Estimated by a model fitted to DFT

[ML-predicted DFT-HSE06] zircon-type hafnium silicate, molybdenum–vacancy complex (Mo_Hf–V_Hf) (remark: shallow levels aren't counted): transition level ε(1+/0) measured from the VBM = 1.06 eV
[ML-estimated DFT-HSE06] zincblende aluminum arsenide [F-43m, cubic], silver–lanthanum complex (Ag_Al–La_Al): complex binding energy ((Ag_Al–La_Al) (q = -2) formed from Ag_Al (q = -2) + La_Al (q = 0), > 0 is attractive) = 0.06 eV